BaF2(110) [Fm-3m]/Ca3SiO(110) [Pnma] junction / ML-r2SCAN+rVV10 with HSE06 band edges / valence offset (film less substrate) -7.07 eV
ErAuSn(110) [F-43m]/SrMg2Sb2(0001) [P-3m1] junction / ML-r2SCAN+rVV10 with HSE06 band edges (remark: 4f levels left out) / valence offset (film less substrate) 0.90 eV
LiI(100) [Fm-3m]/CaMoO4(001) [I4_1/a] junction / ML-r2SCAN+rVV10 with HSE06 band edges / valence offset (film less substrate) 2.62 eV
MoO3(100) [Pnma]/6H SiC(10-10) junction / ML-r2SCAN+rVV10 with HSE06 band edges / valence offset (film less substrate) -1.45 eV
SrBi2O4(100) [C2/m]/Nd2O2S(01-11) [P-3m1] junction / ML-r2SCAN+rVV10 with HSE06 band edges (remark: 4f levels left out) / valence offset (film less substrate) -0.30 eV
LaOF(100) [P4/nmm]/Li2S(110) [Fm-3m] junction / ML-r2SCAN+rVV10 with HSE06 band edges / valence offset (film less substrate) -1.74 eV
MoO3(100) [Pnma]/BeSiN2(010) [Pna2_1] junction / ML-r2SCAN+rVV10 with HSE06 band edges / valence offset (film less substrate) -1.44 eV
ZrO2(100) [P4_2/nmc]/Ba3V2O8(01-12) [R-3m] junction / ML-r2SCAN+rVV10 with HSE06 band edges / valence offset (film less substrate) 0.57 eV
Cmc21 Ag2GeS3(010) on I-42d AgInSe2(110) / ML-r2SCAN+rVV10 with HSE06 band edges / valence offset (film less substrate) -0.07 eV
AgGaSe2(110) [I-42d]/Ca3GeO(121) [Imma] junction / ML-r2SCAN+rVV10 with HSE06 band edges / valence offset (film less substrate) -1.46 eV
Si(100) [Fd-3m]/DyNiSb(100) [F-43m] junction / ML-r2SCAN+rVV10 with HSE06 band edges (remark: 4f levels left out) / valence offset (film less substrate) -0.24 eV
R-3 ZnSnF6(01-12) on P4/mmm Ca3BN3(110) / ML-r2SCAN+rVV10 with HSE06 band edges / valence offset (film less substrate) -5.94 eV
CrBr3(0001) [R-3]/MgIn2S4(100) [Fd-3m] junction / ML-r2SCAN+rVV10 with HSE06 band edges / valence offset (film less substrate) 0.05 eV
YAlO3(110) [Pnma]/SiO2(10-10) [P3_221] junction / ML-r2SCAN+rVV10 with HSE06 band edges / valence offset (film less substrate) 1.08 eV
As2Te3(001) [C2/m]/Ca2Si(001) [Pnma] junction / ML-r2SCAN+rVV10 with HSE06 band edges / valence offset (film less substrate) -0.40 eV
Fm-3m CsF(100) on P-3m1 SnSe2(0001) / ML-r2SCAN+rVV10 with HSE06 band edges / valence offset (film less substrate) -0.81 eV
F-43m BP(111)B on P4/nmm LaOBr(001) / ML-r2SCAN+rVV10 with HSE06 band edges / valence offset (film less substrate) 1.77 eV
Si2N2O(110) [Cmc2_1]/ZnP2(001) [P4_32_12] junction, fit 2 / ML-r2SCAN+rVV10 with HSE06 band edges / valence offset (film less substrate) -1.54 eV
BaF2(111) [Fm-3m]/InN(100) [F-43m] junction, fit 2 / ML-r2SCAN+rVV10 with HSE06 band edges / valence offset (film less substrate) -4.67 eV
P63/mmc InGaO3(11-20) on P-3m1 Ge2As2Te5(0001) / ML-r2SCAN+rVV10 with HSE06 band edges / valence offset (film less substrate) -1.90 eV
Bi2O3(10-1) [P2_1/c]/NaMgF3(010) [Pnma] junction, fit 2 / ML-r2SCAN+rVV10 with HSE06 band edges / valence offset (film less substrate) 3.77 eV
ZnS(0001)A [P6_3mc] [4H polytype]/K2PtCl6(110) [Fm-3m] junction / ML-r2SCAN+rVV10 with HSE06 band edges / valence offset (film less substrate) 1.10 eV
TlF(100) [Pbcm]/CuGaS2(110) [I-42d] junction / ML-r2SCAN+rVV10 with HSE06 band edges / valence offset (film less substrate) -0.39 eV
CaNb2O4(010) [Pbcm]/HfO2(011) [Pbca] junction / ML-r2SCAN+rVV10 with HSE06 band edges / valence offset (film less substrate) 4.65 eV